Q: What does ML-r²SCAN give for ZnPtMn2 [F-43m, No. 216]?
A: The CIE 1976 lightness is 72.3.